ML estimates for known or invented materials

According to ML-r2SCAN with HSE06 band edges, a Li substitutional on Ca (Li_Ca) in orthorhombic ordered Ba1.5Ca0.5Si (space group Ibam) (remark: further charges may be stable) has a transition level above valence band (0/-1) of 0.00 eV.
According to ML-PBEsol, the (001) face of orthorhombic Sc3Ta2 (space group Fddd) has a work function of 3.19 eV.
According to ML-r²SCAN, hexagonal Y3Mg3GaAu2 (space group P-62m) has a plasma frequency of 3.54 eV.
According to ML-r2SCAN+rVV10, rhombohedral AlInAgF7 (space group R32) has a shear modulus of 19.3 GPa.
At the ML-r2SCAN+rVV10 level, amorphous Hf69S26Si5 oxide (remark: a learned potential made the glass) shows a formation energy of -3.21 eV/atom.
At the ML-HSE06 level, amorphous Y54Si40Ti6 oxide (remark: a learned potential made the glass) shows an estimated gap with tail states of 4.93 eV.
According to ML-r2SCAN+rVV10 with HSE06 band edges, a film of cubic Pt(100) on cubic CaO(100), fit 2 (remark: this method failed a lab check) has an electron barrier of 2.93 eV.
According to ML-HSE06, a S substitutional on Te (S_Te) in marcasite-type OsTe2 (remark: further charges may be stable) has a transition level above valence band (0/-1) of 1.12 eV.